Properties predicted by machine learning for materials that may not exist (not simulated directly)

| compound | symmetry | system | functional | remark | result |
|---|---|---|---|---|---|
| ScVO4 | I41/a | (001) surface | ML-PBEsol | - | ionisation energy 8.0 eV |
| Fd3̄m Ge(111) with a Fd3̄m ZrW₂(110) overlayer | - | - | ML-r2SCAN+rVV10 | this method failed a lab check | separation work 3.7 J/m^2 |
| Ge–As–Sb–Te–Se glass (18 at.% Ge, 7 at.% As, 8 at.% Sb, 35 at.% Te and 32 at.% Se) | - | - | an ML model of a learned potential | - | specific mass 4.9 g cm⁻³ |
| indium tin zinc oxide glass (In₀.₆₈Sn₀.₂₄Zn₀.₀₈O₁.₅₈) | - | - | ML-r2SCAN+rVV10 | a learned potential made the glass | E_form -1.8 eV/atom |
| orthorhombic MgRh₂Ga₅ | Immm | - | ML-r2SCAN | - | predicted E_gap 0.0 eV |
| monoclinic SiSeS | P2₁/c | P substituting for S | ML-HSE06 | further charges may be stable | ε(-1/0) − Ev 1.8 eV |
| orthorhombic Sr₃Au₄Bi₄ | Immm | (100) surface plane | ML-r2SCAN | - | surface formation energy 0.5 J/m^2 |
| orthorhombic K₂SnAs₂ | Ibam | (010) surface plane | ML-r2SCAN+rVV10 | - | ionisation energy 3.2 eV |
| P2₁2₁2₁ ZnO₂H₂(101)/P6₃/mmc MnTe(101̄0) interface, fit 2 | - | - | ML-r2SCAN+rVV10 with HSE06 band edges | - | valence-band offset (ZnO₂H₂ minus MnTe) -3.2 eV |
| monoclinic GeTe₂O₆ | C2/c | - | ML-r2SCAN | - | r2SCAN-calculated ε_inf 3.7 |
| cubic HfFeMnIn | F4̄3m | - | ML-HSE06 | - | predicted E_gap 0.0 eV |
| Fm-3m NbN(100) on Pmc21 InGaN2(010) [wurtzite (10-10)] | - | - | ML-r2SCAN+rVV10 with HSE06 band edges | this method failed a lab check | electron injection barrier 0.0 eV |
| hexagonal Ba₅Ga₆ | P6₃/mcm | - | ML-r2SCAN | - | K0 28 GPa |
| orthorhombic C₁₄H₈N₂O₈ | Ama2 | N vacancy | ML-r2SCAN+rVV10 with HSE06 band edges | further charges may be stable | ε(0/+1) − Ev 0.6 eV |
| HfSn2O6 | Pmmm | (010) surface | ML-r2SCAN+U+rVV10 | - | ionisation energy 7.9 eV |
| I41md NbAs(103) on Pm-3m Ca3SnO(110) | - | - | ML-r2SCAN+rVV10 with HSE06 band edges | this method failed a lab check | electron injection barrier 0.6 eV |
| PbRuP2O7 | P21/c | - | ML-r2SCAN+rVV10 | - | shear modulus μ 47 GPa |
| orthorhombic GaHfF₇ | Fddd | (010) surface plane, from the bulk band edges | ML-HSE06 | - | ionisation energy 12.1 eV |
| trigonal Cr₉CuGe₂ | P3̄c1 | (101̄6) surface plane | ML-r2SCAN | - | work function 4.1 eV |
| rhombohedral Sc₂Si₂PS₂ | R3̄m | - | ML-r2SCAN | - | K0 47 GPa |
| hexagonal Ti₂MgC₂Sb | P6₃/mmc | - | ML-r2SCAN | - | K0 133 GPa |
| rhombohedral Sc₃BeB₅ | R32 | (101̄1) surface plane | ML-r2SCAN | - | surface formation energy 2.4 J/m^2 |
| C12H15P5O3 | P-1 | - | ML-r2SCAN+rVV10 | - | average electron effective mass 6 m_e |
| monoclinic Mg₃Pd₄PbF₁₆ | Pm | (111̄) surface plane, from the bulk band edges | ML-HSE06 | - | ionisation energy 7.7 eV |
| monoclinic InNbPdF₆ | C2/c | (001) surface plane, from the bulk band edges | ML-r2SCAN+U | - | ionisation energy 5.5 eV |
| CaAgI3 | C2/m | - | ML-r2SCAN+rVV10 | - | hole effective mass 1.7 m_e |
| face-centered cubic Au | - | single oxygen impurity atom | ML-r2SCAN | - | solution enthalpy referenced to the pure solute element 1.2 eV |
| trigonal Ti₂NbTe₆ | P3̄1m | (21̄1̄2) surface plane | ML-r2SCAN | - | surface formation energy 0.2 J/m^2 |
| SiBaBOx glass (Si:Ba:B = 82:14:4) | - | - | ML-r2SCAN+rVV10 | a learned potential made the glass | E_form -3.0 eV/atom |
| triclinic KCa₂(HBO₄)(H₂BO₄)₃·2H₂O | P1 | - | ML-r2SCAN | - | predicted E_gap 4.9 eV |
| tetragonal Ca₂W₂O₇ | I4₁/a | - | ML-r2SCAN+U and HSE06 | - | electronic contribution to the dielectric constant 5.3 |
| orthorhombic Y₂Cu₅Ga₅ | Pmmm | - | ML-r2SCAN | - | predicted E_gap 0.0 eV |